Calculated results with some random noise added

approximate HSE06 predicts that Ca on Al's site next to Mg on Al's site in wurtzite AlN has a binding energy associated with Ca_Al(-1) + Mg_Al(-1) → Ca_Al–Mg_Al(-2) of -0.96 eV.